formula  space group  theory  optical birefringence (λ → ∞)
C13H7ClF3VO2Pd  P-1  ML-r2SCAN+rVV10 shifted to the HSE06 gap  0.34
CaAl₂Te₄  I422, tetragonal  ML-r2SCAN+rVV10 shifted to the HSE06 gap  0.218
Zn₃CoNbO₇  Aea2, orthorhombic  ML-r2SCAN+U shifted to the HSE06 gap  0.087
Bi2AlSe4Br  C2/m  ML-r2SCAN+rVV10 shifted to the HSE06 gap  0.28
Sr7Ca7Sb4H6O8F6  Cm  ML-r2SCAN+rVV10 shifted to the HSE06 gap  0.192
KDy₂Cl₄F₃  C2/m, monoclinic  ML-r2SCAN+U shifted to the HSE06 gap  0.056
Cs2CeBr4F2  C2/m  ML-r2SCAN+rVV10 shifted to the HSE06 gap  0.158
BaSrCa₂Sb₂O  I4mm, tetragonal  ML-r2SCAN+rVV10 shifted to the HSE06 gap  0.108
FrAlO₂  I-42d, tetragonal  ML-r2SCAN shifted to the HSE06 gap  0.0064
CaSbF5  Cc  ML-r2SCAN shifted to the HSE06 gap  0.050
CaBiO₂I  Cmcm, orthorhombic  ML-r2SCAN shifted to the HSE06 gap  0.101
Si₂H₂₄Co₂N₂₂O₈  P-1, triclinic  ML-r2SCAN+rVV10 shifted to the HSE06 gap  0.29
Cu₇Nb₆O₁₉  P-1, triclinic  ML-r2SCAN+U shifted to the HSE06 gap  0.230
C₄H₈ClN₃O  P2₁/c, monoclinic  ML-r2SCAN+rVV10 shifted to the HSE06 gap  0.203
C₂H₅FeN₂Se₂P  P2₁/c, monoclinic  ML-r2SCAN+rVV10 shifted to the HSE06 gap  0.165
K3La2BiSe6  C2/m  ML-r2SCAN+rVV10 shifted to the HSE06 gap  0.161
Mn₂BeAlO₅  P-1, triclinic  ML-r2SCAN+U shifted to the HSE06 gap  0.255
NaMnIO₆  P312, trigonal  ML-r2SCAN shifted to the HSE06 gap  0.222
CuAs₁₀  P-1, triclinic  ML-r2SCAN+rVV10 shifted to the HSE06 gap  0.28
Sr8Sb5Cl  I-4  ML-r2SCAN+rVV10 shifted to the HSE06 gap  0.048
C13H14BrNO  P-1  ML-r2SCAN+rVV10 shifted to the HSE06 gap  0.31
RhSbO₄  Pnna, orthorhombic  ML-r2SCAN shifted to the HSE06 gap  0.125
GaNbF₆  R-3, rhombohedral  ML-r2SCAN shifted to the HSE06 gap  0.0153
Al₂₇As₂₆N  P1, triclinic  ML-r2SCAN shifted to the HSE06 gap  0.0133
Sb₂ICl₃F₂  Pnma, orthorhombic  ML-r2SCAN shifted to the HSE06 gap  0.241
VAlF₄  C2/m, monoclinic  ML-r2SCAN+rVV10 shifted to the HSE06 gap  0.075
CH₃O₃PPb  R-3, rhombohedral  ML-r2SCAN shifted to the HSE06 gap  0.0195
Ra₂CdSnSe₅  Cmc2₁, orthorhombic  ML-r2SCAN+rVV10 shifted to the HSE06 gap  0.146
La₇H₇NO₆S  C2/c, monoclinic  ML-r2SCAN+rVV10 shifted to the HSE06 gap  0.030
Sc(OH)S  P2₁/m, monoclinic  ML-r2SCAN shifted to the HSE06 gap  0.183
Cs₇Rb₇CdSb₁₄O₂₉  C2, monoclinic  ML-r2SCAN shifted to the HSE06 gap + spin-orbit coupling  0.069
Tl₂Mo₃Br₉  C2/m, monoclinic  ML-r2SCAN+rVV10 shifted to the HSE06 gap  0.050